Estimates from a network trained on simulations for materials that may not exist (not calculations):

[ML-DFT-r2SCAN] Ni2Ga3 on Ga2AsSb(001): interfacial energy per unit area (γ_int) = 1.0 J/m²
[ML-DFT-r2SCAN] gallium phosphide (100)/niobium diboride interface: interfacial energy per unit area (γ_int) = 1.1 J/m²
[ML-DFT-r2SCAN] Mg2Au on 4H-SiC(0001): interfacial energy per unit area (γ_int) = 1.7 J/m²
[ML-DFT-r2SCAN] aluminum nitride (000-1)/BePd interface: interfacial energy per unit area (γ_int) = 1.6 J/m²
[ML-DFT-r2SCAN] Ni on InGaAs2(001): interfacial energy per unit area (γ_int) = 0.8 J/m²
[ML-DFT-r2SCAN] aluminum antimonide (001)/rhodium dioxide interface: interfacial energy per unit area (γ_int) = -5.8 J/m²
[ML-DFT-r2SCAN] MgGa2 on Ge(111): interfacial energy per unit area (γ_int) = 0.5 J/m²
[ML-DFT-r2SCAN] HfGa3 on SiGe(001): interfacial energy per unit area (γ_int) = 1.0 J/m²
[ML-DFT-r2SCAN] diamond(110)/Ni2In3 interface: interfacial energy per unit area (γ_int) = 4.5 J/m²
[ML-DFT-r2SCAN] 4H-SiC(0001)/WRh3 interface: interfacial energy per unit area (γ_int) = 0.4 J/m²
[ML-DFT-r2SCAN] aluminum arsenide (001)/vanadium diantimonide interface: interfacial energy per unit area (γ_int) = 0.9 J/m²
[ML-DFT-r2SCAN] In2AsP(001)/ZrNi interface: interfacial energy per unit area (γ_int) = -0.5 J/m²
[ML-DFT-r2SCAN] silicon(110)/scandium trialuminide interface, with Sb segregated at the interface: interfacial energy per unit area (γ_int) = 1.0 J/m²
[ML-DFT-r2SCAN] aluminum nitride (0001)/cobalt aluminide interface: interfacial energy per unit area (γ_int) = 2.2 J/m²
[ML-DFT-r2SCAN] zinc selenide (110)/dirhodium phosphide interface: interfacial energy per unit area (γ_int) = 1.3 J/m²
[ML-DFT-r2SCAN] cadmium selenide (0001)/WNi4 interface: interfacial energy per unit area (γ_int) = 1.1 J/m²
[ML-DFT-r2SCAN] zinc sulfide (001)/MgGa2 interface: interfacial energy per unit area (γ_int) = -0.1 J/m²
[ML-DFT-r2SCAN] Er on InAlAs2(001): interfacial energy per unit area (γ_int) = -2.9 J/m²
[ML-DFT-r2SCAN] LaGa2 on InAs(001): interfacial energy per unit area (γ_int) = -0.3 J/m²
[ML-DFT-r2SCAN] SiGe(100)/TiRh3 interface: interfacial energy per unit area (γ_int) = -0.6 J/m²
[ML-DFT-r2SCAN] In2AsP(110)/HfGe interface: interfacial energy per unit area (γ_int) = 0.6 J/m²
[ML-DFT-r2SCAN] Gd3Si5 on AlGaN2(000-1): interfacial energy per unit area (γ_int) = 0.4 J/m²
[ML-DFT-r2SCAN] TiSb2 on AlN(10-10): interfacial energy per unit area (γ_int) = 2.0 J/m²
[ML-DFT-r2SCAN] gallium nitride (0001)/palladium interface: interfacial energy per unit area (γ_int) = 0.2 J/m²
[ML-DFT-r2SCAN] zinc selenide (001)/C49-TiSi2 interface: interfacial energy per unit area (γ_int) = 0.5 J/m²
[ML-DFT-r2SCAN] zinc telluride (001)/HfIr3 interface: interfacial energy per unit area (γ_int) = 1.0 J/m²
[ML-DFT-r2SCAN] Pt3Sn on AlGaN2(000-1): interfacial energy per unit area (γ_int) = 1.3 J/m²
[ML-DFT-r2SCAN] silicon(111)/HfRh interface, with Cl segregated at the interface: interfacial energy per unit area (γ_int) = -0.3 J/m²
[ML-DFT-r2SCAN] silicon(110)/TiCo3 interface: interfacial energy per unit area (γ_int) = 0.3 J/m²
[ML-DFT-r2SCAN] zinc sulfide (110)/scandium interface: interfacial energy per unit area (γ_int) = -3.4 J/m²
[ML-DFT-r2SCAN] CdZnTe2(110)/PdSn3 interface: interfacial energy per unit area (γ_int) = 0.5 J/m²
[ML-DFT-r2SCAN] c-BN(110)/Pd5In3 interface: interfacial energy per unit area (γ_int) = 3.9 J/m²